Predictions of a model fitted to DFT for materials that may not exist:

With ML-r2SCAN with HSE06 band edges, we obtain for antisite bromine on the oxygen sublattice in triclinic ZnNbO₃Br (P1̄, no. 2) (in the growth regime where the defect forms most readily) (remark: further charges may be stable) a defect formation energy with E_F halfway between the VBM and CBM of 0.84 eV.

Calculations on Hg vacancy in HgGa2F6 (Fd-3m) (in the growth that favours it most) with ML-r2SCAN with HSE06 band edges (remark: further charges may be stable) yield a defect formation energy with E_F halfway between the VBM and CBM of 0.07 eV.

Calculations on an interstitial titanium atom in monoclinic BaGa₂As₂ (P2₁/c, no. 14) (in the growth regime where the defect forms most readily) with ML-r2SCAN+rVV10 with HSE06 band edges (remark: further charges may be stable) yield a defect formation energy with E_F halfway between the VBM and CBM of 2.24 eV.

With ML-r2SCAN+rVV10 with HSE06 band edges, we obtain for antisite beryllium on the magnesium sublattice in triclinic Mg₃BeTe₄ (P1̄, no. 2) (in the growth regime where the defect forms most readily) (remark: further charges may be stable) a defect formation energy with E_F halfway between the VBM and CBM of 0.17 eV.

With ML-r2SCAN+rVV10 with HSE06 band edges, we obtain for chromium substituting for silver in monoclinic ordered AgAlTe₀.₅Se₁.₅ (C2, no. 5) (in the growth regime where the defect forms most readily) (remark: further charges may be stable) a defect formation energy with E_F halfway between the VBM and CBM of 1.21 eV.

Calculations on indium substituting for cadmium in tetragonal ordered Mg₀.₅Cd₀.₅Se (P4̄m2, no. 115) (in the growth regime where the defect forms most readily) with ML-r2SCAN+rVV10 with HSE06 band edges (remark: further charges may be stable) yield a defect formation energy with E_F halfway between the VBM and CBM of -0.32 eV.

With an ML model of the study of a defect (r2SCAN, against HSE06's band edges), we obtain for Nb on Po's site in Cs2Po (Pnma) (remark: further charges may be stable) a formation energy of the defect with the Fermi level at mid-gap, under growth conditions that favour it of 2.87 eV.

With ML-r2SCAN with HSE06 band edges, we obtain for lithium substituting for zinc in monoclinic ZnMo₂O₇ (P2₁, no. 4) (in the growth regime where the defect forms most readily) (remark: further charges may be stable) a defect formation energy with E_F halfway between the VBM and CBM of 0.77 eV.

Calculations on fluorine substituting for oxygen in orthorhombic Ca₂BiVO₆ (Cmc2₁, no. 36) (in the growth regime where the defect forms most readily) with ML-r2SCAN with HSE06 band edges (remark: further charges may be stable) yield a defect formation energy with E_F halfway between the VBM and CBM of 0.57 eV.

Calculations on aluminum substituting for germanium in triclinic ordered Ge₀.₃₁₂₅Si₀.₆₈₇₅ (P1, no. 1) (in the growth regime where the defect forms most readily) with ML-r2SCAN with HSE06 band edges (remark: further charges may be stable) yield a defect formation energy with E_F halfway between the VBM and CBM of 0.37 eV.

With ML-r2SCAN with HSE06 band edges, we obtain for an interstitial hydrogen atom in monoclinic BaAgSi₂P₃ (P2₁/m, no. 11) (in the growth regime where the defect forms most readily) (remark: further charges may be stable) a defect formation energy with E_F halfway between the VBM and CBM of 1.24 eV.

With ML-r2SCAN+rVV10 with HSE06 band edges, we obtain for the mercury self-interstitial in hexagonal K₆HgSe₄ (P6₃mc, no. 186) (in the growth regime where the defect forms most readily) (remark: further charges may be stable) a defect formation energy with E_F halfway between the VBM and CBM of 1.08 eV.

With ML-r2SCAN with HSE06 band edges, we obtain for oxygen substituting for nitrogen in tetragonal ZnN₂ (P4₃2₁2, no. 96) (in the growth regime where the defect forms most readily) (remark: further charges may be stable) a defect formation energy with E_F halfway between the VBM and CBM of 2.12 eV.

Calculations on a vacant tellurium site in rhombohedral BiSbTe₃ (R3m, no. 160) (in the growth regime where the defect forms most readily) with ML-r2SCAN+rVV10 with HSE06 band edges (remark: further charges may be stable) yield a defect formation energy with E_F halfway between the VBM and CBM of 1.32 eV.

Calculations on sulfur substituting for nitrogen in B1 AlN (in the growth regime where the defect forms most readily) with ML-r2SCAN with HSE06 band edges (remark: further charges may be stable) yield a defect formation energy with E_F halfway between the VBM and CBM of 4.28 eV.

With an ML model of the study of a defect (r2SCAN+rVV10, against HSE06's band edges), we obtain for silicon substituting for phosphorus in tetragonal Al₂BiP (I4̄2d, no. 122) (remark: further charges may be stable) a formation energy of the defect with the Fermi level at mid-gap, under growth conditions that favour it of 0.52 eV.